# Machine-learning estimates (not first-principles results)

We ran ML-r²SCAN+rVV10 on GaHgLiGeP4 (I-4) and found that its heat of formation is -0.23 eV/atom. When B(SH)S (Cmc21) is calculated with ML-r²SCAN+rVV10, the heat of formation is -0.36 eV/atom.